Compound & Symmetry & Functional & Cohesive energy with spin-orbit coupling [eV/atom] \\
\hline
Mg8InGa5 & I-4 & ML-DFT-r2SCAN & 2.2 \\
Li$_2$RuBr$_6$ & P-31m, No. 162 & ML-r²SCAN+rVV10 & 2.9 \\
Sb$_3$Te & Pm-3m, No. 221 & ML-DFT-r2SCAN & 2.4 \\
Ba$_2$Ag$_4$Ge$_3$Se$_4$S$_5$ & P-1, No. 2 & ML-r²SCAN+rVV10 & 3.8 \\